Machine-learning estimates, not calculations

At the surrogate HSE06 level, the Mo-on-Hf substitution in the first coordination shell of Ti substituting for Hf in monoclinic HfO2 in P21/c (remark: shallow levels aren't counted) shows a position of the -1/-2 level above the VBM of 4.77 eV.